Machine-learning estimates (not calculations).

Calculations on the GaN(0001)–ScIr₂ interface with ML-r2SCAN meta-GGA yield an interfacial energy σ of 0.74 J/m^2.

Calculations on Au₄GaIn₂Al₂Ca₉ in P6₃/mmc, hexagonal with ML-r2SCAN meta-GGA yield a Drude plasma frequency of 2.41 eV.

Calculations on Hg vacancy in CaHgZn2O2S2 in P3m1 (in the growth that favours it most) with ML-r2SCAN with HSE06 band edges (remark: further charges may be stable) yield an E_form (EF at midgap) of 2.26 eV.

With ML-r2SCAN, quasi-harmonic to first order, we obtain for Y2PtSi in Amm2 a mean linear thermal expansion coefficient at 300 K from r2SCAN of 10.4 10⁻⁶/K.

With ML-r2SCAN with HSE06 band edges, we obtain for the point defect Te_As in BiIr₂Ti₂As in Pm, monoclinic (remark: further charges may be stable) a (1+/0) thermodynamic transition level above the valence band edge of 1.20 eV.

With ML-r2SCAN meta-GGA, we obtain for the neutral point defect V_Ge in Ru₂YGe₂ in I4/mmm, tetragonal (Ge-rich) a formation energy E_f of 4.07 eV.

Calculations on a neutral O vacancy in La2MoO5 in P4/n (O-rich) with ML-r2SCAN meta-GGA yield a formation energy E_f of 4.85 eV.

Calculations on the In₀.₂₅Al₀.₃₇₅Ga₀.₃₇₅As/AlAs heterojunction (substrate: GaP(110)) with ML-HSE06 + spin-orbit coupling (remark: this method failed a lab check) yield a VBO (In₀.₂₅Al₀.₃₇₅Ga₀.₃₇₅As relative to AlAs) of 0.52 eV.

With ML-r2SCAN with HSE06 band edges, we obtain for the point defect O_S in AlAgS₂ in I4̄2d, tetragonal (remark: further charges may be stable) a (0/1−) thermodynamic transition level above the valence band edge of 3.05 eV.

With ML-r2SCAN meta-GGA, we obtain for the (10-13) surface of SrAuGa in P63/mmc a specific surface energy of 0.75 J/m^2.

Calculations on the (0001) surface of NaYO2 in R-3m with ML-r2SCAN meta-GGA yield a specific surface energy of 0.88 J/m^2.

With ML-r2SCAN+U, we obtain for V₃GaZn₂O₈ in R3̄, rhombohedral a bulk modulus of 196 GPa.

Calculations on Mo₄V₂NaCsO₁₂ in C2/m, monoclinic with ML-r2SCAN+U yield a formation energy per atom of -2.16 eV/atom.

With ML-r2SCAN meta-GGA, we obtain for AuGeCrO₅ in P3̄, trigonal a formation energy per atom of -1.41 eV/atom.

With ML-r2SCAN with HSE06 band edges, we obtain for the point defect Oᵢ in NiNa₂H₆ in Fm3̄m, cubic (under the most favorable growth conditions for the defect) (remark: further charges may be stable) an E_form (EF at midgap) of 2.30 eV.

Calculations on RuSn on amorphous Al2O3 with ML-r2SCAN meta-GGA (remark: a learned potential made the glass) yield an unrelaxed Wad of 0.32 J/m^2.

Calculations on non-crystalline Se-Si-Te (32 at.% Si and 16 at.% Te, balance Se) with ML-r2SCAN+rVV10 (remark: a learned potential made the glass) yield an energy of formation of -0.29 eV/atom.

With ML-r2SCAN+rVV10, we obtain for bilayer ZnSbSe3 (remark: this method failed a lab check) an interfacial work of separation of 0.326 J/m^2.

With ML-r2SCAN with HSE06's shift, we obtain for non-crystalline tin germanium phosphorus oxide (Ge/(Sn+Ge+P) = 0.34, P/(Sn+Ge+P) = 0.25) (remark: a learned potential made the glass; this method failed a lab check) an estimated optical band gap (Tauc) of 3.59 eV.

Calculations on RuNi₃Co₅Hf₃Lu₂ in R3m, rhombohedral with ML-r2SCAN meta-GGA yield an estimated bandgap of 0.00 eV.

With ML-r2SCAN+rVV10, we obtain for 1L-SnO supported on 1T-TaSe₂ a work per unit area to rigidly separate the interface of 0.24 J/m^2.

With ML-r2SCAN+rVV10, we obtain for a stack of two TaOsTe₄ monolayers (remark: this method failed a lab check) an interfacial work of separation of 0.364 J/m^2.

Calculations on AuYKCs₂Fr₂Br₁₃ in P1̄, triclinic with ML-r2SCAN+rVV10 yield a formation energy per atom of -1.51 eV/atom.

Calculations on V₂CuO₆ in C2/m, monoclinic with ML-HSE06 hybrid DFT yield an ion-clamped dielectric constant of 4.84.

Calculations on InCa₂F₇ in P2₁/c, monoclinic with ML-r2SCAN meta-GGA yield a bulk modulus of 82 GPa.

Calculations on non-crystalline lanthanum magnesium silicon oxide (Mg/(La+Mg+Si) = 0.33, Si/(La+Mg+Si) = 0.07) with ML-r2SCAN+rVV10 (remark: a learned potential made the glass) yield a Young's modulus (Y) of 87 GPa.

Calculations on ErO₂H₂Cl in P2₁/m, monoclinic with ML-r2SCAN meta-GGA yield a formation energy per atom of -2.34 eV/atom.

Calculations on 1L-WS₂ supported on TaC(100) with ML-r2SCAN+rVV10 yield a work per unit area to rigidly separate the interface of 0.65 J/m^2.

Calculations on a (210)-oriented surface of Ba₂SiO₄ in Pnma, orthorhombic with ML-r2SCAN meta-GGA yield a specific surface energy of 0.78 J/m^2.

Calculations on a (010)-oriented surface of ordered MgTe₀.₅S₀.₅ in Pmc2₁, orthorhombic with ML-r2SCAN+rVV10 yield a specific surface energy of 0.50 J/m^2.

With ML-r2SCAN and r2SCAN+rVV10, we obtain for ScAuS₂ in R3m, rhombohedral an ion-clamped dielectric constant of 8.4.

With ML-r2SCAN meta-GGA, we obtain for a (110)-oriented surface of IrMn₃Zr₄ in Cmc2₁, orthorhombic a specific surface energy of 1.82 J/m^2.